At the ML-HSE06 level, N₄Nb₂Ni [P1] shows an electronic permittivity of 11.6. At the ML-HSE06 level, KMgO₄PbRb [P2₁] shows an electronic permittivity of 3.11. At the ML-r²SCAN and r²SCAN+rVV10 level, AgAlAs₄Si₂ [I4̄] shows an electronic permittivity of 11.5. At the ML-HSE06 level, titanium(IV) nitride [I4̄3d] shows an electronic permittivity of 13.5. According to ML-HSE06, As₈Ge₃Sb₄Si₃Zn₆ [Pmmn] has an electronic permittivity of 12.2. According to ML-HSE06, on the structure from r²SCAN+rVV10, Gd3FeO6 [Cmc21] has an electronic permittivity of 4.11. At the ML-r²SCAN level, BiCaClO₄Si [P2/c] shows an electronic permittivity of 3.61. According to ML-r²SCAN, barium azide [Pmna] has an electronic permittivity by r2SCAN of 2.86. According to ML-HSE06, AgO₄Zn₃ [P4₂/m] has an electronic permittivity of 4.99. According to ML-r²SCAN+U and HSE06, F₆InSc [C2/c] has an electronic permittivity of 2.07. At the ML-r²SCAN level, GaLi₃P₂ [P2/c] shows an electronic permittivity by r2SCAN of 7.71. According to ML-r²SCAN, strontium magnesium molybdate double perovskite [P2₁/c] has an electronic permittivity by r2SCAN of 4.44.